Rough figures, taken from calculations and perturbed at random

α-Al2O3, O_i interstitial beside substitutional Ge on the Al sublattice by approximate HSE06 -> transition level below conduction band (-1/-3) 2.4 eV
hafnon, HfSiO4, one Al atom in place of a host Si atom adjacent to B occupying one Si site by approximate HSE06 (remark: the host may rearrange around Al_Si–B_Si(+1); Al_Si–B_Si can rearrange into a lower defect) -> CBM-referenced depth of ε(+1/0) 7.02 eV
monoclinic ZrO2, Nb on Zr's site next to Si on Zr's site by approximate HSE06 -> +1/0 transition level relative to the CBM (downward) 1.17 eV
4H-SiC (space group P63mc), Ti_Si-V_Si complex by approximate HSE06 (remark: Ti_Si–v_Si(0) can rearrange into a lower defect; Ti_Si–v_Si(-1) can rearrange into a lower defect; Ti_Si–v_Si can rearrange into a lower defect) -> 0/-1 transition level relative to the CBM (downward) 2 eV
hexagonal La2O3, substitutional Hf on the La sublattice by approximate HSE06 -> energy of the +1/-1 transition below the conduction band bottom 0.09 eV
fluorite CaF2, La_Ca substitution by approximate HSE06 -> energy of the +1/0 transition below the conduction band bottom 1.21 eV
cubic Sc2O3 (space group Ia-3), Sc vacancy by approximate HSE06 (remark: the host may rearrange around v_Sc(+2); the host may rearrange around v_Sc(+1); a lower state of v_Sc(+2) may be missing) -> ε(+2/+1) measured down from the conduction band edge 5.06 eV
alpha-quartz GeO2, V_O-H_i pair by approximate HSE06 -> +1/-1 thermodynamic level below the CBM 0.62 eV
wurtzite AlN, B replacing an Al atom paired with Mg on the Al site by approximate HSE06 -> 0/-1 level below the conduction band minimum 4.49 eV
beta-Si3N4 (space group P63/m), nearest-neighbor pair of an oxygen interstitial and a silicon vacancy by approximate HSE06 (remark: v_Si–O_i(-4) may not be converged; v_Si–O_i can rearrange into a lower defect) -> transition level below conduction band (-3/-4) 2.42 eV
monoclinic HfO2, nearest-neighbor pair of an oxygen vacancy and a vacancy on the oxygen site by approximate HSE06 -> -1/-2 level below the conduction band minimum 0.26 eV